Cd4Se3S [I-42m] / ML-HSE06 / ion-clamped dielectric constant 5.8
MoS<sub>2</sub>(0001) (R3m)/RbPrSe<sub>2</sub>(0001) (R-3m) heterointerface / ML-r2SCAN+rVV10 with HSE06 band edges (remark: 4f levels left out) / valence band offset ΔE<sub>v</sub> (positive if lower in the substrate) -0.9 eV
In<sub>0.25</sub>Al<sub>0.6875</sub>Ga<sub>0.0625</sub>N/In<sub>0.0625</sub>Al<sub>0.6875</sub>Ga<sub>0.25</sub>N heterojunction on GaN(0001) / ML-HSE06 with spin–orbit coupling (remark: this method failed a lab check) / valence band offset ΔE<sub>v</sub> (positive if lower in the second layer) 0.2 eV
orthorhombic Cr<sub>2</sub>CuO<sub>6</sub> [Immm] / ML-r2SCAN / predicted electronic band gap 0.0 eV
hexagonal Al<sub>3</sub>Fe<sub>2</sub>TiHf [P-6m2] / ML-r2SCAN, quasi-harmonic to first order / mean linear thermal expansion coefficient at 300 K from r2SCAN 10 10⁻⁶/K
VCoSiNi3W [I4mm] / ML-r2SCAN / incompressibility 246 GPa
rhombohedral PaDyC<sub>2</sub> [R-3m], (10-14) face / ML-r2SCAN / r²SCAN adsorption energy of CO -1.9 eV
monoclinic Al<sub>3</sub>HoSrO<sub>7</sub> [P2<sub>1</sub>], O vacancy, at the allowed chemical potentials that minimize its formation energy / ML-r2SCAN with HSE06 band edges (remark: further charges may be stable) / ΔH<sub>f</sub> (E<sub>F</sub> = E<sub>VBM</sub> + E<sub>g</sub>/2) 0.0 eV
a-Ge<sub>0.69</sub>Mg<sub>0.17</sub>Sc<sub>0.14</sub>O<sub>1.215</sub>N<sub>0.363</sub> / ML-r2SCAN (remark: a learned potential made the glass) / predicted electronic band gap taking tail states into account 2.9 eV
rhombohedral CaGeB<sub>2</sub>O<sub>6</sub> [R-3] / ML-r2SCAN / ion-clamped dielectric constant 3.1
Ca4Sc3NbPt8 [P4/mmm] / ML-PBEsol with spin–orbit coupling / room-temperature resistivity 17 μΩ-cm
monoclinic Bi<sub>2</sub>MoO<sub>10</sub>Te<sub>2</sub> [C2/c] / ML-r2SCAN (remark: without LO-TO splitting) / highest-frequency Γ mode without LO–TO splitting 866 cm-1